Co₁₂BeTi₁₁B₂₇ in P2₁ | ML-r2SCAN meta-GGA | estimated band gap E_g: 0.00 eV
Sn₃Pd₁₂Ta in P4/mmm | ML-r2SCAN meta-GGA | plasma frequency: 2.27 eV
PbGa₂CdAl₂Cl₁₆ in P-4 | ML-r²SCAN+rVV10 | effective mass (holes): 10.7 m_e
Cu₃Ce₃Sb₄ in I-43d | ML-r2SCAN meta-GGA | optical dielectric constant calculated with r2SCAN: 22.7
β-Al₀.₂₅In₀.₅Ga₁.₂₅O₃/β-(Al₀.₇₅Ga₀.₂₅)₂O₃ heterostructure grown on β-AlGaO₃(010) | an ML model of a dielectric-dependent hybrid + SOC (remark: this method failed a lab check) | band offset VBM(β-Al₀.₂₅In₀.₅Ga₁.₂₅O₃) − VBM(β-Al₁.₅Ga₀.₅O₃): 0.37 eV
NbTl₃O₄ in I-43m, niobium-on-thallium antisite, in the growth regime where the defect forms most readily | ML-r²SCAN with HSE06 band edges (remark: further charges may be stable) | ΔH_f (E_F = E_VBM + E_g/2): 2.92 eV
ZnAgSr₃ in P2₁/m, (100) slab | ML-DFT (PBEsol) | surface energy: 0.45 J m-2
GaNiSrBaPO₃ in P4/nmm | ML-HSE06+D3 | estimated band gap E_g: 0.00 eV
PtAl₂Si₃ in R-3m, (0001) slab | ML-r2SCAN meta-GGA | F adsorption energy (r2SCAN): -1.54 eV
amorphous Sr–Si–Al–O–N (24.5 at.% Sr, 14.8 at.% Si, 6.9 at.% Al, 32.3 at.% O and 21.5 at.% N) | ML-r2SCAN meta-GGA (remark: a learned potential made the glass) | ΔE_form: -2.31 eV atom⁻¹
1L MoSSe (S side down)/Ir (110) interface | ML-r²SCAN+rVV10 with HSE06 band edges (remark: this method failed a lab check) | φ_Bn: 0.74 eV
Zr₇MgSm₄ in I-4m2 | ML-r2SCAN meta-GGA | ρ(300 K): 178 micro-ohm cm